Estimates for ideal, clean interfaces

formula & method & remark & ideal work of separation (W$_{sep}$) [J/m2] \\
\hline
cubic BaO(100) on cubic KMgH$_3$(110) & ML-estimated r²SCAN+rVV10 & - & 0.36 \\
Fm-3m NaI(110) on R-3m KPrTe2(10-14) & ML-estimated r²SCAN+rVV10 & - & 0.34 \\
rhombohedral PtCoO$_2$(01$\bar{1}$2) on tetragonal CdSnP$_2$(100) & ML-estimated r²SCAN+rVV10 & this method failed a lab check: work of separation & 1.35 \\
Fm-3m Ir2P(100) on I-42d CuGaS2(110) & ML-estimated r²SCAN+rVV10 & this method failed a lab check: work of separation & 2.09 \\